Estimates, from a fitted model

For each compound: ML-estimated formation enthalpy [eV/at.]; ML-estimated rigidity [GPa]; ML-estimated average atomic volume [Å³/atom]; ML-estimated Debye temperature θ_D [K]
Li2CuPdBr6F14 -1.4 8 16.7 179
Ta5Hg3 0.06 63 18.7 229
Ni0.75Co1.32Cu0.92S4 -0.47 38 15.5 355
copper(II) iodide -0.23 9 32 134
EuBi2 -0.75 19 32 140
Al6Se -0.22 37 19.9 414
Cu3Sb [Pmm2] -0.02 35 14.8 263
Gd2Sr2O5 -3.5 57 15.9 365
Cu0.92Ni0.1242Co1.9458S4 [Fd-3m] -0.51 42 15.2 365
ClZr3 -0.9 41 21 272
CuP -0.13 45 15.1 346
GdTeI -1.6 13 38 147
La5Rh2 -0.54 13 30 155
Ag2ZnSe2O8 -0.8 17 13.9 249
Cd1.4Zn0.05In1.1Sn0.45O4 -1.7 53 12.8 366
W4N -0.10 140 13.4 334
GaB2 0.06 90 9.4 611
Ca0.76Fe0.24O -2.8 66 13.2 537
CoOs4 0.01 230 13.4 456
CeNd3S6 -2.4 35 24 290
HoNb5O14 -3.0 60 12.3 448
LaAl0.34Ni4.66 -0.30 59 14.5 369
Ag2OsO3 [P21/m] -0.66 27 13.0 228
RhH3 0.05 43 6.9 416